| formula | space group | method | electronic permittivity |
|---|---|---|---|
| MoO3 | Cmcm | ML-HSE06 | 5.35 |